compound; symmetry; method; D(EF) [per eV per atom]
orthorhombic Sr6La2ErTh3Ag4; Cmcm, no. 63; ML-r2SCAN; 1.0
tetragonal LaCuBC; P4/nmm, no. 129; ML-r2SCAN; 0.32
La2IrGa3; Cm; ML-r2SCAN; 0.64
monoclinic Sc2TiGa2PtAu; P21/m, no. 11; ML-r2SCAN; 0.41